C13H9AuCl3N [P-1]; ML-HSE06 hybrid DFT; estimated band gap E_g 2.26 eV
hexagonal NiSb(10-11)/hexagonal Al5C3N(0001) interface; ML-r²SCAN+rVV10 with HSE06 band edges (remark: this method failed a lab check); n-type Schottky barrier height 0.88 eV
TiAlO(PO4) [Pmn21]; ML-r²SCAN+U and HSE06; optical dielectric constant 3.03
Ni2GaSn [P-1]; ML-r²SCAN+rVV10; elastic shear modulus 57 GPa
Y4Ga12Ag [Im-3m]; ML-r2SCAN meta-GGA; estimated band gap E_g 0.00 eV
a-Al–Pb–Y–O (26.2 at.% Al, 8.3 at.% Pb, 7.1 at.% Y and 58.3 at.% O); ML-r²SCAN+rVV10 (remark: a learned potential made the glass); per-atom formation energy -3.02 eV atom⁻¹
SrMg2(PO4)2 [P-3]; ML-r2SCAN meta-GGA; average LTC at 300 K excluding isotope scattering, from r2SCAN Boltzmann transport calculations 1.92 W m⁻¹ K⁻¹
Ca3InO6 [R-3]; ML-HSE06 hybrid DFT; estimated band gap E_g 0.00 eV